Surrogate-model predictions

| Compound | Symmetry | System | Method | Remark | Result |
|---|---|---|---|---|---|
| wurtzite AlN | - | Be on the Al sublattice paired with an extra N atom between lattice sites at nearest-neighbour distance | estimated HSE06 | - | binding energy of the neutral pair 2.89 eV |
| α-quartz SiO2 | - | Cd on Si's site next to Ga on O's site | ML-HSE06 | shallow levels aren't counted | transition level above valence band (-1/-2) 6.29 eV |
| 4H-SiC | P63mc | nearest-neighbor pair of interstitial Ni and a missing Si atom | ML-HSE06 | shallow levels aren't counted | thermodynamic charge transition level (-2/-3) from the valence band 3.09 eV |
| monoclinic ZrO2 | P21/c | oxygen interstitial beside a lithium interstitial | ML-estimated HSE06 | - | pair binding energy (Li_i(+1) + O_i(-2) → Li_i–O_i(-1)) 0.85 eV |